# Properties predicted by machine learning for materials that may not exist

- AcB₂O₄Br (space group P-1): ML-DFT-r2SCAN electron effective mass 1.04 m_e
- K₄H₃Cl (space group Cmmm): ML-r²SCAN+rVV10 electron effective mass 0.74 m_e
- Mg8V15O29(BO3) (space group P1): ML-r²SCAN+U+rVV10 electron effective mass 16.9 m_e
- Li4Ag2Hg3I12 (space group Pcca): ML-r²SCAN+rVV10 electron effective mass 0.43 m_e
- RhPS (space group Pmn2₁): ML-DFT-r2SCAN electron effective mass 0.55 m_e
- C₁₆H₁₁N₅S₂ (space group P-1): ML-r²SCAN+rVV10 electron effective mass 6.1 m_e
- ordered Ba₀.₂₅Sr₀.₇₅O₂ (space group R-3m): ML-DFT-r2SCAN electron effective mass 0.82 m_e
- TiTl₂Cl₅F (space group I4mm): ML-r²SCAN+rVV10 electron effective mass 2.68 m_e
- BaSe2 (space group P63/mmc): ML-HSE06 with spin-orbit coupling where it matters, over all directions electron effective mass 0.47 m_e
- CdRb₂CsBr₅ (space group I4/mcm): ML-r²SCAN+rVV10 electron effective mass 0.45 m_e
- K2SrNpS4 (space group P2/m): ML-r²SCAN+rVV10 electron effective mass 7.2 m_e
- Ba2Tb(BO3)2Cl (space group P21/m): ML-DFT-r2SCAN electron effective mass 0.96 m_e
- Li2TeO4 (space group Pbcn): ML-DFT-r2SCAN electron effective mass 0.59 m_e
- CuMgPdO4 (space group P21/c): ML-DFT-r2SCAN electron effective mass 2.02 m_e
- PaCsO₃ (space group Pm-3m): ML-r²SCAN+rVV10 electron effective mass 11.6 m_e
- Rb2RaTa2O7 (space group Pnn2): ML-DFT-r2SCAN electron effective mass 0.61 m_e